Surrogate-model predictions

CsCl-type NdCd (110) deposited on tetragonal Zr5Te4 (100); estimated r²SCAN+rVV10; work of separation: 1.26 J/m2
trigonal silver subfluoride (01-11) deposited on AuCu3-type TmIn3 (110); estimated r²SCAN+rVV10; work of separation: 2.29 J/m2